Estimated by a model fitted to DFT

Task: estimate the ML-predicted r²SCAN+rVV10 result for hexagonal Hf2S(0001)/rhombohedral Ni3S2(10-11).
Answer: work of separation W_sep 3.77 J m-2

Task: estimate the ML-predicted r²SCAN+rVV10 result for cubic Ir(111)/hexagonal Mg(10-11).
Answer: work of separation W_sep 3.68 J m-2